Surrogate-model predictions

At the ML-r2SCAN level, the zinc cobalt rhodium fluoride Zn$_{2}$Co$_{2}$RhF [R$\bar{3}$m, #166] shows an interband ε2 (5 eV) of 6.04.

According to ML-r2SCAN, the Er-Fe-Co compound Er$_{2}$FeCo$_{2}$ [Immm, #71] has a universal anisotropy index of 0.92.

According to ML-r2SCAN, In$_{3}$Ir(BO$_{3}$)$_{4}$ [P$\bar{1}$, #2] has a r2SCAN gap without the coupling of 1.96 eV.

According to ML-r2SCAN, SrAlSn2 [R3m] has an interband ε2 (0.75 eV) of 7.0.

At the ML-r2SCAN level, the manganese tungsten bismuth oxide MnWBiO$_{6}$ [P$\bar{3}$1c, #163] shows a Curie Weiss temperature of 88 K.

According to ML-r2SCAN, the Hf-Mn-Ga compound Hf$_{2}$Mn$_{3}$Ga [R$\bar{3}$m, #166] has a log moment slope with log volume of 1.35.

According to ML-r2SCAN, Gd8Sc3Mn4InO24 [P1] has a predicted least direct gap of 0.98 eV.

According to ML-r2SCAN, Li6Cu7 [R-3m] has a Young's modulus of 71 GPa.

At the ML-r²SCAN shifted to the HSE06 gap level, Cs$_{2}$SrTaO$_{4}$F [Cmcm, #63] shows a predicted onset above band gap of 0.497 eV.

At the ML-r²SCAN with HSE06 band edges level, interstitial N in C14H10N4S2 [P21/c] (in the growth that favours it most) (remark: further charges may be stable) shows a formation energy with Fermi level at valence band top (charge -1) of 5.12 eV.

According to ML-r2SCAN, Ra6In3N2 [I4/mmm] has a states at the Fermi level of 0.492 per eV per atom.

According to ML-r2SCAN, Sr2PtCuF8 [I4/mmm] (at 300 K) has a median free path (heat carriers) of 19.3 nm.

According to ML-r²SCAN+U, Ba3PbSn2O9 [P-3m1] (at 300 K) has a median lifetime (heat carriers) of 5.3 ps.

At the ML-r²SCAN shifted to the HSE06 gap level, Ba$_{3}$InSe$_{2}$F$_{5}$ [P$\bar{4}$2$_{1}$m, #113] shows an onset of direct absorption at 1 per μm of 3.17 eV.

At the ML-r²SCAN+U shifted to the HSE06 gap level, the strontium manganese vanadium oxide Sr$_{2}$Mn$_{6}$V$_{3}$O$_{16}$ [Cmcm, #63] shows an onset of direct absorption at 10 per μm of 3.09 eV.

At the ML-r2SCAN level, an orthorhombic perovskite TbCoO$_{3}$(100) slab shows a tensile surface stress averaged over directions of 0.38 N/m.

According to ML-r2SCAN, ordered SrIn$_{0.2}$Al$_{0.8}$ [P4/mmm, #123] has a least unscreened plasma energy over polarisations of 4.45 eV.

At the ML-r2SCAN level, ordered Hf$_{1.5}$Zr$_{0.5}$Rh [P4mm, #99] shows a Debye temperature of 278 K.

At the ML-r2SCAN level, the calcium yttrium copper sulfide CaYCuS$_{3}$ [Pnma, #62] (for T = 300 K) shows a frequency below which heat is carried (90%) of 142 cm-1.

According to ML-r2SCAN, Al6V4Cu4Si3Te9 [P21] has a volume of 22.9 Å³ per atom.

At the ML-r²SCAN+rVV10 level, the indium bismuth telluride In$_{7}$BiTe$_{12}$ [C2/m, #12] shows a Debye temperature of 142 K.

At the ML-r2SCAN level, the V-Ni-Pd-Au compound V$_{9}$NiPd$_{6}$Au [Fmmm, #69] shows a cohesive energy with spin-orbit coupling of 4.61 eV/atom.

According to ML-r2SCAN, Mg$_{2}$ZrTa$_{3}$ZnIr$_{5}$ [C2/m, #12] has a volume of 16.5 Å³ per atom.

At the ML-r2SCAN level, Co$_{3}$BSb [P$\bar{1}$, #2] shows a rms Fermi velocity of 2.40 ×10⁵ m/s.